a (111)-oriented orthorhombic Ga14 N15 V1 Yb7 surface (C222) was studied in ML-r2SCAN, where its electron work function equals 3.51 eV.